Surrogate-model predictions

Ti2GaN(0001) [P6_3/mmc] deposited on BaCu2S2(101) [Pnma] by surrogate r2SCAN+rVV10 (remark: this method failed a lab check: work of separation) => work per unit area to separate the interface into two free surfaces 3.08 J/m^2
P4/mmm TiAl(101) on Fm-3m ScS(100) by surrogate r2SCAN+rVV10 => work per unit area to separate the interface into two free surfaces 1.59 J/m^2
cobalt aluminide (100) [Pm-3m] deposited on iron(II,III) oxide (100) [Fd-3m] by surrogate r2SCAN+rVV10 => work per unit area to separate the interface into two free surfaces 3.56 J/m^2
NbRu(101) [P4/mmm] deposited on tin tungstate (010) [Pnna] by surrogate r2SCAN+rVV10 (remark: this method failed a lab check: work of separation) => work per unit area to separate the interface into two free surfaces 1.82 J/m^2
Pm-3m LaZn(100) on P4/nmm LaCuOSe(100) by surrogate r2SCAN+rVV10 (remark: this method failed a lab check: work of separation) => work per unit area to separate the interface into two free surfaces 1.86 J/m^2
niobium(110) [Im-3m] deposited on titanium digermanide (010) [Fddd] by surrogate r2SCAN+rVV10 => work per unit area to separate the interface into two free surfaces 3.54 J/m^2
gold(111) [Fm-3m] deposited on Cr5B3(112) [I4/mcm] by surrogate r2SCAN+rVV10 => work per unit area to separate the interface into two free surfaces 3.33 J/m^2
gold(111) [Fm-3m] deposited on cuprous chromite (11-20) [R-3m] by surrogate r2SCAN+rVV10 (remark: this method failed a lab check: work of separation) => work per unit area to separate the interface into two free surfaces 1.43 J/m^2
chromium nitride (100) [Fm-3m] deposited on lanthanum fluoride selenide (10-10) [P6_3/mmc] by surrogate r2SCAN+rVV10 => work per unit area to separate the interface into two free surfaces 1.01 J/m^2
strontium indate (100) [Pnma] deposited on InGaO3(0001) [P6_3/mmc] by surrogate r2SCAN+rVV10 => work per unit area to separate the interface into two free surfaces 2.28 J/m^2
YPt2(111) [Fd-3m] deposited on aluminum phosphide (110) [F-43m] by surrogate r2SCAN+rVV10 (remark: this method failed a lab check: work of separation) => work per unit area to separate the interface into two free surfaces 2.14 J/m^2
Ti6O(0001) [P-31c] deposited on gadolinium aluminate (110) [Pnma] by surrogate r2SCAN+rVV10 (remark: this method failed a lab check: work of separation) => work per unit area to separate the interface into two free surfaces 3 J/m^2
Im-3m Mo(110) on C2/c LuNbO4(110) by surrogate r2SCAN+rVV10 (remark: this method failed a lab check: work of separation) => work per unit area to separate the interface into two free surfaces 1.37 J/m^2
zirconium monogermanide (110) [Pnma] deposited on tantalum digermanide (10-10) [P6_222] by surrogate r2SCAN+rVV10 => work per unit area to separate the interface into two free surfaces 2.48 J/m^2
RbLaSe2(10-14) [R-3m] deposited on barium titanate (11-20) [R3m] by surrogate r2SCAN+rVV10 => work per unit area to separate the interface into two free surfaces 0.64 J/m^2
titanium aluminide (101)/tetragonal zirconia-type zirconia(101) interface by surrogate r2SCAN+rVV10 (remark: this method failed a lab check: a work of adhesion's change between two substrates) => reversible work per unit area to separate the interface into two free surfaces 1.66 J/m^2
tantalum ditelluride (20-1) [C2/m] deposited on platinum diselenide (0001) [P-3m1] by surrogate r2SCAN+rVV10 => work per unit area to separate the interface into two free surfaces 0.38 J/m^2
AuSn4(010) [Ccce] deposited on yttrium platinum antimonide (100) [F-43m] by surrogate r2SCAN+rVV10 (remark: this method failed a lab check: work of separation) => work per unit area to separate the interface into two free surfaces 1.75 J/m^2
P-6m2 ZrTe(11-20) on C2/c BiVO4(11-1) by surrogate r2SCAN+rVV10 (remark: this method failed a lab check: work of separation) => work per unit area to separate the interface into two free surfaces 1.46 J/m^2
tungsten mononitride (10-10) [P-6m2] deposited on aluminum diboride (10-11) [P6/mmm] by surrogate r2SCAN+rVV10 => work per unit area to separate the interface into two free surfaces 2.18 J/m^2
zirconium(0001)/yttrium disilicate (110) interface by surrogate r2SCAN+rVV10 (remark: this method failed a lab check: a work of adhesion's change between two substrates) => reversible work per unit area to separate the interface into two free surfaces 1.68 J/m^2
zinc(0001) [P6_3/mmc] deposited on actinium(100) [Fm-3m] by surrogate r2SCAN+rVV10 => work per unit area to separate the interface into two free surfaces 1.9 J/m^2
silver(001)/sodium oxide (110) interface by surrogate r2SCAN+rVV10 (remark: this method failed a lab check: a work of adhesion's change between two substrates) => reversible work per unit area to separate the interface into two free surfaces 0.95 J/m^2
scandium monosulfide (100) [Fm-3m] deposited on titanium(10-10) [P6_3/mmc] by surrogate r2SCAN+rVV10 => work per unit area to separate the interface into two free surfaces 2.23 J/m^2